Surrogate-model predictions

Compound  Theory  Remark  W_sep [J/m2]
I4_1md NbAs (001)/I4/mmm In (101)  estimated r2SCAN+rVV10  -  3
R-3m KDyS2 (0001)/F-43m AlAs (100)  estimated r2SCAN+rVV10  -  0.3
I-43d Y2C3(100) on Cmcm HfGe2(010)  estimated r2SCAN+rVV10  -  2.3
P-6m2 TaN (11-20)/Fm-3m Pb (110)  estimated r2SCAN+rVV10  -  2.1
Fm-3m TaN(100) on Pnnm PtGe2(110)  estimated r2SCAN+rVV10  -  1.6
Im-3m Fe (100)/R-3m PdCoO2 (01-15)  estimated r2SCAN+rVV10  -  3.1
P-31m PbSb2O6 (11-20)/Pbcm PbO (100)  estimated r2SCAN+rVV10  -  0.5
Fm-3m Al (111)/Imm2 Cu2SnTe3 (010)  estimated r2SCAN+rVV10  -  0.9
Immm Nb3B4(001) on P4/nmm PbClF(001)  estimated r2SCAN+rVV10  this method failed a lab check: work of separation  1.2
Cmcm HfGe2 (001)/Pm-3m HoHg (110)  estimated r2SCAN+rVV10  -  2.3
Pm-3m TmAu(100) on Im-3m Fe(111)  estimated r2SCAN+rVV10  -  3.6
P4/mmm TiAl (001)/I4_1/a SrWO4 (101)  estimated r2SCAN+rVV10  this method failed a lab check: work of separation  1.4
Pm-3m ScPt3(111) on P63/mmc Na3P(0001)  estimated r2SCAN+rVV10  this method failed a lab check: work of separation  1
P6_3/mmc Pm (0001)/Pm-3m BaMoO3 (111)  estimated r2SCAN+rVV10  -  3
P4/nmm PbBrF (001)/Fm-3m PbSe (110)  estimated r2SCAN+rVV10  -  0.3
R-3m Ba3As2O8 (0001)/P4/nmm PbClF (001)  estimated r2SCAN+rVV10  -  0.3
Pm-3m NdCd (100)/Fm-3m MgS (100)  estimated r2SCAN+rVV10  this method failed a lab check: work of separation  1.7
I4/mcm Pt3Ge (101)/P3_121 AlPO4 (0001)  estimated r2SCAN+rVV10  this method failed a lab check: work of separation  1.3
Fm-3m Yb(111) on Pm-3m FeRh(110)  estimated r2SCAN+rVV10  -  2.4
Ccce AuSn4(001) on Fm-3m NaH(100)  estimated r2SCAN+rVV10  this method failed a lab check: work of separation  0.4
Pnnm CuSe2 (101)/I4_1/amd Mo2N (001)  estimated r2SCAN+rVV10  -  2.4
Fd-3m Fe3O4(100) on I-42d CdGeAs2(100)  estimated r2SCAN+rVV10  this method failed a lab check: work of separation  0.8
P2_13 PdGa (100)/I4/mmm HfH2 (112)  estimated r2SCAN+rVV10  -  2.7
R-3m Ge4As2Te7 (0001)/F-43m CdS (111)B  estimated r2SCAN+rVV10  -  0.4